| formula | functional | remark | density [g/cm³] |
|---|---|---|---|
| Co–Fe–Nb amorphous alloy (61 at.% Co, 29 at.% Fe and 10 at.% Nb) | ML-r²SCAN | a learned potential made the glass | 8.5 |
| amorphous Sn55In36Ga9 oxide | ML-r²SCAN+rVV10 | a learned potential made the glass | 6.6 |
| a-PbTeOx (Pb:Te = 58:42) | ML-r²SCAN+rVV10 | a learned potential made the glass | 7.1 |
| a-LaZrAlSiOx (La:Zr:Al:Si = 32:29:26:13) | ML-r²SCAN+rVV10 | a learned potential made the glass | 4.9 |
| a-Y–Ni–B–N (26 at.% Y, 20 at.% Ni, 12 at.% B and 42 at.% N) | ML-r²SCAN | a learned potential made the glass | 5.2 |
| a-MgYBOx (Mg:Y:B = 44:37:19) | ML-r²SCAN+rVV10 | a learned potential made the glass | 3.9 |
| a-Si-Ca-B-O-N (cation ratio Si:Ca:B = 52:36:12, N/(N+O) = 0.08) | ML-r²SCAN+rVV10 | a learned potential made the glass | 2.7 |
| a-InSnAlOx (In:Sn:Al = 61:22:17) | ML-r²SCAN+rVV10 | a learned potential made the glass | 6.3 |
| amorphous Si86Sr10Al4 oxide | ML-r²SCAN+rVV10 | a learned potential made the glass | 2.5 |
| a-Ge–Sb–Te–Se (18 at.% Ge, 42 at.% Sb, 10 at.% Te and 30 at.% Se) | ML-r²SCAN+rVV10 | a learned potential made the glass | 5.5 |
| Ti–Fe–Zr–B amorphous alloy (43 at.% Ti, 34 at.% Fe, 10 at.% Zr and 13 at.% B) | ML-r²SCAN | a learned potential made the glass | 5.8 |
| amorphous N83B11Ta3W3 | ML-r²SCAN | a learned potential made the glass | 3.9 |
| a-Ti–Zn–Ge–Sb (25 at.% Ti, 11 at.% Zn, 40 at.% Ge and 24 at.% Sb) | ML-r²SCAN+rVV10 | a learned potential made the glass | 5.9 |
| amorphous Si63Sr32Al5 oxide | ML-r²SCAN+rVV10 | a learned potential made the glass | 3.1 |
| a-LaTiZrHfOx (La:Ti:Zr:Hf = 43:39:10:8) | ML-r²SCAN+rVV10 | a learned potential made the glass | 5.7 |
| amorphous Sb86Ti14 oxide | ML-r²SCAN+rVV10 | a learned potential made the glass | 5.5 |
| amorphous niobium calcium oxide (Ca/(Nb+Ca) = 0.06) | ML-r²SCAN+rVV10 | a learned potential made the glass | 4.1 |
| Co–Ba–Ta–Zr amorphous alloy (87 at.% Co, 5 at.% Ba, 5 at.% Ta and 3 at.% Zr) | ML-r²SCAN | a learned potential made the glass | 8.8 |
| a-Ta–Sb–Te–Se (30 at.% Ta, 22 at.% Sb, 20 at.% Te and 28 at.% Se) | ML-r²SCAN+rVV10 | a learned potential made the glass | 7.8 |
| amorphous Si88Sr12 oxynitride with 30% N | ML-r²SCAN+rVV10 | a learned potential made the glass | 2.8 |
| a-ZnSiHfOx (Zn:Si:Hf = 44:37:19) | ML-r²SCAN+rVV10 | a learned potential made the glass | 5.1 |
| a-Y-Hf-Zr-O-N (cation ratio Y:Hf:Zr = 46:39:15, N/(N+O) = 0.07) | ML-r²SCAN+rVV10 | a learned potential made the glass | 6.9 |
| a-BTaOx (B:Ta = 71:29) | ML-r²SCAN+rVV10 | a learned potential made the glass | 4.1 |
| amorphous Al81Bi19 oxide | ML-r²SCAN+rVV10 | a learned potential made the glass | 4.6 |
| a-Zr-Hf-Si-Al-O-N (cation ratio Zr:Hf:Si:Al = 75:10:8:7, N/(N+O) = 0.34) | ML-r²SCAN+rVV10 | a learned potential made the glass | 5.7 |
| a-SnZnWGaOx (Sn:Zn:W:Ga = 34:33:18:15) | ML-r²SCAN+rVV10 | a learned potential made the glass | 6.3 |
| a-Ge–Se–S (6 at.% Ge, 19 at.% Se and 75 at.% S) | ML-r²SCAN+rVV10 | a learned potential made the glass | 2.6 |
| a-Si-B-O-N (cation ratio Si:B = 67:33, N/(N+O) = 0.35) | ML-r²SCAN+rVV10 | a learned potential made the glass | 2.3 |
| a-Nb–As–S (14 at.% Nb, 26 at.% As and 60 at.% S) | ML-r²SCAN+rVV10 | a learned potential made the glass | 3.3 |
| amorphous Zn79Lu21 oxide | ML-r²SCAN+rVV10 | a learned potential made the glass | 6.6 |
| Fe–Ta–B amorphous alloy (77 at.% Fe, 8 at.% Ta and 15 at.% B) | ML-r²SCAN | a learned potential made the glass | 8.6 |
| amorphous Hf64Sr22Al14 oxide | ML-r²SCAN+rVV10 | a learned potential made the glass | 7.5 |